Values estimated by a neural network (not simulated directly)

Crystal & Symmetry & Method & Lowest free-carrier plasma energy [eV] \\
\hline
orthorhombic Au$_2$In$_3$Sc$_9$ & Cmcm & ML-DFT (r2SCAN) & 1.29 \\
ZnPdFe2 & P4/mmm & ML-DFT (r2SCAN) & 5.48 \\
monoclinic SrScPt & C2/m & ML-DFT (r2SCAN) & 1.91 \\
trigonal Sc$_6$Ge$_3$Bi$_4$AsSe$_{10}$ & P-3m1 & ML-DFT (r2SCAN) & 0.30 \\
hexagonal Pu$_2$Co$_3$Si & P6$_3$/mmc & ML-DFT (r2SCAN) & 1.74 \\
tetragonal Zr$_4$NiZn & P4/mmm & ML-DFT (r2SCAN) & 2.76 \\
hexagonal LaCoZn & P-6m2 & ML-DFT (r2SCAN) & 2.01 \\
tetragonal Sr$_2$PdZn$_3$Ge$_4$ & P-4m2 & ML-DFT (r2SCAN) & 3.15 \\
tetragonal Ni$_9$AlAs$_2$ & P4/mmm & ML-DFT (r2SCAN) & 1.88 \\
orthorhombic Ge$_3$MoN$_4$ & Pnc2 & ML-DFT (r2SCAN) & 0.32 \\
tetragonal FePtP & P4/nmm & ML-DFT (r2SCAN) & 2.05 \\
monoclinic FePd$_2$In$_4$ & C2/m & ML-DFT (r2SCAN) & 3.17 \\
monoclinic La$_5$Pt$_2$Sb & P2$_1$/m & ML-DFT (r2SCAN) & 1.47 \\
tetragonal Sr$_2$Rh$_3$AuAs$_4$ & P-4m2 & ML-DFT (r2SCAN) & 2.53 \\
tetragonal Ba$_2$Pd$_4$AuSr$_3$ & P-4m2 & ML-DFT (r2SCAN) & 2.33 \\
monoclinic RhCu$_8$V$_2$ & Cm & ML-DFT (r2SCAN) & 2.01 \\
orthorhombic Pu$_3$MgS$_6$ & Cmc2$_1$ & ML-DFT (r2SCAN) & 0.07 \\
Sc6LiSi2 & P-62m & ML-DFT (r2SCAN) & 1.34 \\
orthorhombic ZrZnMgAl & Pmmm & ML-DFT (r2SCAN) & 4.37 \\
Nb3V3Au2 & Pmm2 & ML-DFT (r2SCAN) & 1.81 \\
orthorhombic Hf$_3$CSi & Cmcm & ML-DFT (r2SCAN) & 2.83 \\
orthorhombic Y$_6$Mg$_5$N & Immm & ML-DFT (r2SCAN) & 2.10 \\
hexagonal YTi$_7$Cu$_8$Ir$_4$ & P-6m2 & ML-DFT (r2SCAN) & 1.97 \\
tetragonal Ba$_5$Bi$_4$Sb$_2$PdAu$_2$ & P4/m & ML-r2SCAN+rVV10 & 0.88 \\